AsPBr<sub>6</sub> (space group R-3); ML-r2SCAN+rVV10; predicted E<sub>gap</sub> 2.09 eV
NbTaO<sub>2</sub>N<sub>2</sub> (space group C2/m); ML-DFT-r2SCAN; predicted E<sub>gap</sub> 2.27 eV